A fitted model's guesses (not first-principles results)

Task: estimate the ML-r2SCAN and r2SCAN+rVV10 result for CaGa2O8H8 (space group No. 2).
Answer: static k value 6.4

Q: What does ML-r2SCAN+rVV10 with HSE06 band edges give for Cu(100) on top of SrMg2Bi2(0001) (remark: this method failed a lab check)?
A: The Schottky barrier Φ_n is 0.4 eV.